Machine-learned estimates follow: all values approximate what the named method would give, and none is a calculation or measurement. Some random noise has been added.

The ML-HSE06 binding energy of the added interstitial for a single C interstitial held at a cluster of one Be substituted next to a vacancy in Ge (Fd-3m) (remark: all defects neutral) is 4.8 eV.
ML-r2SCAN | an interface between amorphous La2O3 and Si(001) containing the C_Si substitutional defect (remark: an idealized interface; a learned potential made the glass) | segregation energy (dopant energy at the best interface site minus that inside the semiconductor) | about -1.1 eV
For reference, the ML-r2SCAN relaxed separation work for YVO4(100) (zircon structure) coated with Ir(001), with a sheet density of 2.2e14 Al atoms per cm² at the boundary (remark: not checked against measurements) is 0.68 J/m2.
If you need the defect-pair binding energy (all species neutral, positive for attraction) for a pair of adjacent defects in LaAlO3 comprising Ag substituting for Al and one N atom in place of a host O atom, ML-HSE06 gives about 0.32 eV.
For an interface between Pb and Si(110) containing substitutional Ga (remark: an idealized interface), ML-r2SCAN gives the interface segregation energy (referenced to the dopant inside the semiconductor, negative if the best interface site attracts it) as about -1.0 eV.
In the case of substitutional In on the Si site at the interface of Ni3Ge on Si(110) (remark: an idealized interface), the interfacial dopant segregation energy from ML-r2SCAN is -1.0 eV.
For the binding energy for Ge containing the Mn_i defect and Mg occupying one Ge site as nearest neighbours (remark: all defects neutral), the ML-HSE06 value is 1.93 eV.
The neutral-pair binding energy (positive when the pair is more stable than its separate neutral parts) that ML-HSE06 assigns to Cr at an interstitial site adjacent to one H atom in place of a host N atom in wurtzite GaN is 3.4 eV.
As for the 1NN complex of the Co_i defect with a single Sb atom replacing O in α-Al2O3, the defect binding energy (pair and separate parts all uncharged, positive means bound) with ML-HSE06 comes out at about 4.8 eV.
Density functional theory with ML-HSE06 puts the pair binding energy for substitutional C on the S site directly beside the Br-on-S substitution in WS2 (P63/mmc) (remark: all defects neutral) at 2.0 eV.
The ML-HSE06 association energy (energy released on pairing, with all species neutral) for SiGe, ordered as zinc blende (the real alloy is random) with Li substituting for Ge sitting right next to interstitial Cr is 2.3 eV.
Within ML-HSE06, the stepwise interstitial binding energy for Ge containing an interstitial Ag atom attached to the P3V cluster (remark: all defects neutral) comes to 3.66 eV.
ML-HSE06 | silicon containing substitutional Cd and a single Te atom replacing Si as nearest neighbours | pair binding energy (neutral charge states, negative if unbound) | 2.52 eV
